Task: estimate the ML-DFT-r2SCAN result for the (001) Sn2Ca3S7 surface in #4.
Answer: ionization energy 5.83 eV

Q: What does ML-r2SCAN+rVV10 give for the (001) surface of TiV2O4 in C2/m?
A: The ionization energy is 3.41 eV.